Machine-learning estimates for possibly hypothetical materials (not calculations)

When the (0001) surface of Ta2ICl [R-3m] is calculated with ML-r2SCAN meta-GGA, the surface energy γ is 0.05 J/m².
We ran ML-r2SCAN+rVV10 on Li2Pt(OH)6 (lithium hexahydroxoplatinate(IV)) [P-3, #147] and found that its effective mass of a hole (m*_h) is 3.6 m_0.
When a dilute Nb solute in Pd [Fm-3m] is calculated with ML-r2SCAN meta-GGA, the solution energy E_sol (elemental solute reference) is -2.61 eV.
We ran ML-r2SCAN meta-GGA on Mn2Rh3SiV20W2 [P2/m, #10] and found that its B_0 is 206 GPa.
We ran ML-r2SCAN+rVV10 on amorphous 42Sc2O3-40Ta2O5-18La2O3 (mol%) (remark: a learned potential made the glass) and found that its formation energy is -3.49 eV atom⁻¹.
We ran ML-r2SCAN+rVV10 with HSE06 band edges on P-3m1 NiTe2(0001) on Fm-3m SrCl2(111) (remark: this method failed a lab check) and found that its barrier height Φ_Bn is 3.32 eV.
When a V2AlC(0001)/Mg4Nb2O9(0001) junction is calculated with ML-r2SCAN+rVV10 (remark: this method failed a lab check), the work of separation is 1.54 J/m².
We ran ML-r2SCAN+rVV10 with HSE06 band edges on the CoSi2(111)/monolayer WSSe (S side down) junction (remark: this method failed a lab check) and found that its barrier height Φ_Bn is 1.10 eV.